Values estimated by a neural network (not simulated directly).

With ML-hybrid DFT (HSE06), we obtain for praseodymium replacing zinc in ordered ZnTe$_{0.25}$Se$_{0.75}$ [R3m, rhombohedral] (remark: further charges may be stable; 4f levels left out) a (+/0) thermodynamic transition level above the valence band edge of 1.47 eV.
With ML-DD-RSH-CAM, we obtain for P vacancy in ZnSi8P [P-3m1] (remark: further charges may be stable) a (+/0) thermodynamic transition level above the valence band edge of 0.29 eV.
Calculations on a native oxygen interstitial in gallium oxide (Ga$_2$O$_3$) [R$\bar{3}$c, rhombohedral] with ML-r2SCAN with HSE06 band edges (remark: further charges may be stable) yield a (+/0) thermodynamic transition level above the valence band edge of 1.38 eV.
Calculations on Hf on F's site in Hf2WO6F2 [Cmm2] with ML-r2SCAN with HSE06 band edges (remark: further charges may be stable) yield a (+/0) thermodynamic transition level above the valence band edge of 3.43 eV.
Calculations on an oxygen substitutional in P [P$\bar{1}$, triclinic] with ML-r2SCAN+rVV10 with HSE06 band edges (remark: further charges may be stable) yield a (+/0) thermodynamic transition level above the valence band edge of 0.35 eV.
Calculations on antisite sulfur on the zinc sublattice in ordered Zn$_{0.5}$Hg$_{0.5}$S [I$\bar{4}$2d, tetragonal] with ML-hybrid DFT (HSE06) (remark: further charges may be stable) yield a (+/0) thermodynamic transition level above the valence band edge of 0.72 eV.
Calculations on hydrogen in an interstitial position in ε-In$_2$S$_3$ with ML-hybrid DFT (HSE06) (remark: further charges may be stable) yield a (+/0) thermodynamic transition level above the valence band edge of 1.42 eV.
Calculations on Te on Ir's site in Ag24IrP7Te32 [P1] with ML-r2SCAN+rVV10 with HSE06 band edges (remark: further charges may be stable) yield a (+/0) thermodynamic transition level above the valence band edge of 0.39 eV.